lithium barium arsenide LiBaAs (P-6m2)
functional: ML-r2SCAN meta-GGA
ion-clamped dielectric constant (r²SCAN): 8.2

β-Al0.25Ga1.75O3/β-Al1.25In0.25Ga0.5O3 on β-Ga2O3(010)
functional: an ML model of a dielectric-dependent hybrid+SOC
remark: this method failed a lab check
conduction band discontinuity ΔEc (positive if higher in β-Al1.25In0.25Ga0.5O3): 0.50 eV

Ti4AlAs2P (P-6m2)
functional: ML-r2SCAN meta-GGA
ħω_p: 2.59 eV

EuCu3Ir4O12 (Im-3)
functional: ML-HSE06 hybrid DFT
estimated energy band gap: 0.00 eV

actinium ruthenium silicide AcRu2Si2 (P21/c), (011) facet
functional: ML-r2SCAN meta-GGA
vacuum work function: 3.12 eV

Ba4Fe3CrO10 (P21/c)
functional: ML-r2SCAN+U
hole effective mass: 14.1 m_e

AgScSe2(10-10) with a SrRuO3(100) overlayer
functional: ML-r2SCAN+rVV10 with HSE06 band edges
remark: this method failed a lab check
Schottky barrier to the conduction band: 0.99 eV

a-Y2O3–SiO2–B2O3–Al2O3 (26.6 mol% Y2O3, 43.8 mol% SiO2, 18 mol% B2O3, 11.7 mol% Al2O3)
functional: ML-r2SCAN meta-GGA
remark: a learned potential made the glass
static dielectric constant ε0: 9.2

Al10Fe6Co6NiW (Cmmm)
functional: ML-r2SCAN meta-GGA
electron-phonon resistivity at 300 K: 18.2 μΩ-cm

Ba-Ga-Bi compound Ba3GaBi3 (Cmce), (010) facet, from the bulk band edges
functional: ML-r2SCAN+rVV10
valence band maximum below the vacuum level: 3.11 eV

manganese iron cobalt germanide Mn3Fe2Co3Ge4 (Cm)
functional: ML-r2SCAN meta-GGA
estimated energy band gap: 0.00 eV

Pd-Pt-Au compound PdPtAu (C2/m), (11-2) facet
functional: ML-r2SCAN meta-GGA
vacuum work function: 5.45 eV